Estimates for ideal, clean interfaces

formula	functional	remark	W_sep [J/m²]
lithium fluoride (110) covered by gold (001)	ML-predicted r²SCAN+rVV10	this method failed a lab check: a work of adhesion's change between two substrates	0.5
niobium pentoxide (111) covered by rhenium (0001)	ML-predicted r²SCAN+rVV10	this method failed a lab check: a work of adhesion's change between two substrates	1.61
Pm-3m Ni3Ge(100) on P4/mbm Hf3Si2(100)	ML-predicted r²SCAN+rVV10	-	5.24
zirconia (100) [Pca2_1]/praseodymium nitride (100) [Fm-3m] interface	ML-predicted r²SCAN+rVV10	-	1.74
barium tritelluride (100) [P-42_1m]/aluminum arsenide (111)A [F-43m] interface	ML-predicted r²SCAN+rVV10	-	0.89
potassium fluoride (100) [Fm-3m]/beryllium telluride (100) [F-43m] interface	ML-predicted r²SCAN+rVV10	-	0.23
vanadium carbide (110) covered by bismuth (0001)	ML-predicted r²SCAN+rVV10	this method has passed no lab check, and failed one on pairs that react	1.4
hafnium (10-11) [P6_3/mmc]/carbon (111) [Fd-3m] interface	ML-predicted r²SCAN+rVV10	this method failed a lab check: work of separation	5.75
P63/mmc Os(0001) on P63/mmc NiAs(10-11)	ML-predicted r²SCAN+rVV10	-	3.4
I4/mcm Co2B(101) on P-3m1 SrZn2As2(10-11)	ML-predicted r²SCAN+rVV10	this method failed a lab check: work of separation	1.99
Fm-3m Pd(111) on Pm-3m RbAu(100)	ML-predicted r²SCAN+rVV10	this method failed a lab check: work of separation	1.58
tungsten carbide (10-10) [P-6m2]/YRh2 (111) [Fd-3m] interface	ML-predicted r²SCAN+rVV10	-	3.94
titanium aluminide (001) [P4/mmm]/yttrium tantalate (010) [P2/c] interface	ML-predicted r²SCAN+rVV10	this method failed a lab check: work of separation	2.04
Fd-3m Si(100) on P-4m2 Ga2AsP(100) [zincblende (110)]	ML-predicted r²SCAN+rVV10	-	1.74
Zr3Te (110) [I-4]/BaNb4O6 (100) [P4/mmm] interface	ML-predicted r²SCAN+rVV10	-	3.42
TiRu (100) [Pm-3m]/Ag2BaSnS4 (001) [I222] interface	ML-predicted r²SCAN+rVV10	this method failed a lab check: work of separation	2.85
hafnium diselenide (0001) [P-3m1]/calcium stannate (10-14) [R-3] interface	ML-predicted r²SCAN+rVV10	-	0.36
Hf3Te2 (001) [I4/mmm]/TmTl (100) [Pm-3m] interface	ML-predicted r²SCAN+rVV10	-	1.68
nickel carbide (01-12) [R-3c]/CaTi2O4 (010) [Cmcm] interface	ML-predicted r²SCAN+rVV10	-	2.6
magnesium metavanadate (001) [C2/m]/gallium arsenide (110) [F-43m] interface	ML-predicted r²SCAN+rVV10	-	0.54
InPS4 (100) [I-4]/barium antimonate (11-20) [P-31m] interface	ML-predicted r²SCAN+rVV10	-	0.71
titanium aluminide (110) [P4/mmm]/zinc oxide (11-20) [P6_3mc] interface	ML-predicted r²SCAN+rVV10	this method failed a lab check: work of separation	2.24
CaTi2O4 (021) [Cmcm]/BaAg2 (011) [Imma] interface	ML-predicted r²SCAN+rVV10	-	1.68
NbAu2 (11-20) [P6/mmm]/scandium digermanide (010) [Cmcm] interface	ML-predicted r²SCAN+rVV10	-	3.25